Crystal	Symmetry	Theory	Result
Cu2La8Ni	C2/m	ML-r2SCAN	Poisson's coefficient ν 0.32
Cu2Pt9Ti	P4/mmm	ML-r2SCAN	DOS(EF) (with SOC) 0.9 per eV per atom